Surrogate-model predictions

Q: What does ML-estimated HSE06 give for substitutional W on the Ga site and Zn at a site normally held by Ga on neighbouring sites in β-Ga2O3 (remark: shallow levels aren't counted)?
A: The transition level above valence band (+2/+1) is 2.21 eV.

Task: estimate the ML-predicted HSE06 result for interstitial Cr next to interstitial Cu in c-Si (remark: shallow levels aren't counted).
Answer: position of the +1/0 level above the VBM 1.07 eV